Estimates for ideal, clean interfaces

InAs(100) (F-43m)/HfS3(001) (P2_1/m)
functional: estimated r2SCAN+rVV10
work of separation: 0.27 J/m²

HfO2(100) (P4_2/nmc)/CaSnF6(11-20) (R-3)
functional: estimated r2SCAN+rVV10
work of separation: 1.09 J/m²

Rh(111) (Fm-3m)/LiNbO2(0001) (P6_3/mmc)
functional: estimated r2SCAN+rVV10
remark: this method failed a lab check: work of separation
work of separation: 1.24 J/m²

Ho(0001) (P6_3/mmc)/In(110) (I4/mmm)
functional: estimated r2SCAN+rVV10
work of separation: 2.32 J/m²